Estimates from a network trained on simulations for real and hypothetical materials

ML-r²SCAN gives monoclinic lithium scandium gallium telluride Li$_{2}$Sc$_{2}$GaTe$_{5}$ (space group #8) a shear modulus of elasticity of 17.3 GPa.

ML-r²SCAN gives orthorhombic sodium neptunium oxide Na$_{3}$NpO$_{4}$ (space group #69) (remark: without LO-TO splitting) a maximum zone-center phonon frequency (no LO-TO splitting) of 623 cm-1.

ML-r²SCAN predicts that a-Sc–Si–La–O–N (32.2 at.% Sc, 6.4 at.% Si, 1.2 at.% La, 54.8 at.% O and 5.4 at.% N) (remark: a learned potential made the glass) has an estimated E$_{g}$ including tail states of 3.45 eV.

ML-r²SCAN gives cubic Cu-Sn-Ir compound Cu$_{2}$SnIr (space group #225) a ħω_p of 7.06 eV.

ML-PBEsol predicts that trigonal La-Co-Ni compound La$_{2}$Co$_{3}$Ni$_{7}$ (space group #157) has a shear modulus of elasticity of 50 GPa.

ML-DD-RSH-CAM gives an Al$_{Be}$ center in stannite SnBeCu$_{2}$S$_{4}$ (remark: further charges may be stable) a trap level E$_{t}$ − E$_{v}$ (+/0) of 1.53 eV.

ML-r2SCAN with HSE06's shift predicts that a-GeTeSe (atomic ratio Ge:Te:Se = 44:7:49) (remark: a learned potential made the glass; this method failed a lab check) has an estimated Tauc gap of 0.98 eV.

ML-r2SCAN with hybrid band edges gives a-Be$_{0.6}$B$_{0.4}$O$_{1.2}$ on 4H-SiC (remark: a learned potential made the glass; this method failed a lab check) a conduction-band offset (insulator minus the semiconductor) of 2.54 eV.